Properties predicted by machine learning for real and hypothetical materials:

Compound  Symmetry  Method  Predicted band gap [eV]
LiBTi2O6  R3  ML-r2SCANh  4.53
Pt2RhIn  P4/mmm  ML-r²SCAN  0.00